Estimates for ideal, clean interfaces

- P42/mnm Ti2N(110) on I41/amd GdVO4(100): surrogate r2SCAN+rVV10 (remark: this method failed a lab check: work of separation) W_sep 3.04 J/m^2
- F-43m BeTe(110) on Ibam SiSe2(010): surrogate r2SCAN+rVV10 W_sep 0.15 J/m^2
- Mg(0001)/Al-terminated V₂AlC(0001) interface: surrogate r2SCAN+rVV10 (remark: this method has passed no lab check, and failed one on pairs that react) W_sep 1.68 J/m^2
- cubic Na₂Se(111) grown on cubic SrF₂(111): surrogate r2SCAN+rVV10 W_sep 0.27 J/m^2
- C15 YPt₂(111) grown on rutile RuO₂(101): surrogate r2SCAN+rVV10 W_sep 3.92 J/m^2
- Pt(111)/Nb₂C(0001) interface: surrogate r2SCAN+rVV10 (remark: this method has passed no lab check, and failed one on pairs that react) W_sep 5.98 J/m^2
- cubic Sc₃InN(100) grown on orthorhombic SrRuO₃(010): surrogate r2SCAN+rVV10 W_sep 4.47 J/m^2
- I41/amd YSi2(001) on Pnma Sb2Se3(100): surrogate r2SCAN+rVV10 (remark: this method failed a lab check: work of separation) W_sep 0.52 J/m^2
- cubic Yb(110) grown on monoclinic MoO₂(101̄): surrogate r2SCAN+rVV10 W_sep 2.21 J/m^2
- tetragonal BaS₃(001) grown on cubic CaSe(100): surrogate r2SCAN+rVV10 W_sep 0.29 J/m^2
- Cmce Ba2PdF6(100) on P63/mmc SrAgP(10-10): surrogate r2SCAN+rVV10 W_sep 1.3 J/m^2
- hexagonal ZrB₂(0001) grown on cubic ZrRh₃(111): surrogate r2SCAN+rVV10 W_sep 5.61 J/m^2
- rutile CoF₂(100) grown on cubic CeO₂(110): surrogate r2SCAN+rVV10 W_sep 0.67 J/m^2
- Hf(0001)/TaSi₂(112̄1) interface: surrogate r2SCAN+rVV10 (remark: this method has passed no lab check, and failed one on pairs that react) W_sep 4.46 J/m^2
- ferroelectric orthorhombic ZrO₂(110) grown on orthorhombic Si₂N₂O(110): surrogate r2SCAN+rVV10 W_sep 2.63 J/m^2
- hexagonal NbN(101̄0) grown on orthorhombic BiInO₃(110): surrogate r2SCAN+rVV10 (remark: this method failed a lab check: work of separation) W_sep 1.12 J/m^2
- hexagonal CrSb(0001) grown on L21 Co₂FeAl(110): surrogate r2SCAN+rVV10 W_sep 2.93 J/m^2
- hexagonal Ru(0001) grown on cubic Si(100): surrogate r2SCAN+rVV10 (remark: this method failed a lab check: work of separation) W_sep 3.64 J/m^2
- fcc Th(100) grown on tetragonal WO₃(001): surrogate r2SCAN+rVV10 (remark: this method failed a lab check: work of separation) W_sep 3.08 J/m^2
- C2/m NbTe2(20-1) on Fm-3m BaF2(110): surrogate r2SCAN+rVV10 (remark: this method failed a lab check: work of separation) W_sep 0.26 J/m^2
- bcc Ta(110) grown on stannite Cu₂CdSnTe₄(101): surrogate r2SCAN+rVV10 (remark: this method failed a lab check: work of separation) W_sep 2.58 J/m^2
- Al(001) on Mg-ended MgB2(0001) (aluminium diboride structure): surrogate r2SCAN+rVV10 (remark: this method has passed no lab check, and failed one on pairs that react) W_sep 2.02 J/m^2
- P63/mmc Nb2AlC(0001) on I-42d AgGaSe2(103): surrogate r2SCAN+rVV10 (remark: this method failed a lab check: work of separation) W_sep 3.08 J/m^2
- monoclinic Ta₆S(100) grown on monoclinic ZrS₃(001): surrogate r2SCAN+rVV10 (remark: this method failed a lab check: work of separation) W_sep 2.59 J/m^2